Machine-learning estimates (not first-principles results).

[ML-DFT-r2SCAN] tetragonal Ti3In7CuSi7 (P4/nmm): resistivity at 300 K = 38.1 μΩ cm
[ML-DFT-r2SCAN] Ra2ThH8 (P41212): hole mass = 1.11 m_e